Surrogate-model predictions for real and hypothetical materials.

Calculations on Zr4ZnAl [I422] with ML-r2SCAN yield a Fermi-level density of states of 0.85 per eV per atom.

Calculations on Ni2Ga2Ge [P-3m1] with ML-r2SCAN yield a Fermi-level density of states of 0.265 per eV per atom.

Calculations on TaCoZn2 [F-43m] with ML-r2SCAN yield a Fermi-level density of states of 0.109 per eV per atom.

With ML-r2SCAN, we obtain for ZrTiSnC [P-6m2] a Fermi-level density of states of 0.439 per eV per atom.

With ML-r2SCAN, we obtain for DyTa4Hg5 [Cmmm] a Fermi-level density of states of 0.597 per eV per atom.

With ML-r2SCAN, we obtain for Hf3Ga2 [I4/mmm] a Fermi-level density of states of 0.680 per eV per atom.

With ML-r²SCAN+rVV10, we obtain for Y2Sc4B3Se12 [P2] a Fermi-level density of states of 0.189 per eV per atom.

Calculations on CaLaC4 [P4/mmm] with ML-r2SCAN yield a Fermi-level density of states of 0.226 per eV per atom.

With ML-r2SCAN, we obtain for Au3O [P-31m] a Fermi-level density of states of 0.198 per eV per atom.

With ML-r2SCAN, we obtain for Mg2BSi [Amm2] a Fermi-level density of states of 0.211 per eV per atom.

Calculations on BeZnMn4S8 [C2/m] with ML-r2SCAN yield a Fermi-level density of states of 0.217 per eV per atom.

With ML-r2SCAN, we obtain for ErRh4Au [F-43m] a Fermi-level density of states of 1.02 per eV per atom.

With ML-r2SCAN, we obtain for Ta3MnGa2C2 [P3m1] a Fermi-level density of states of 0.346 per eV per atom.

Calculations on LaRhPtSn2 [P4/nmm] with ML-r2SCAN yield a Fermi-level density of states of 0.440 per eV per atom.

Calculations on W2Mn4Pt3 [C2/m] with ML-r2SCAN yield a Fermi-level density of states of 0.514 per eV per atom.

Calculations on Sc3Pd7P4 [C2/m] with ML-r2SCAN yield a Fermi-level density of states of 0.519 per eV per atom.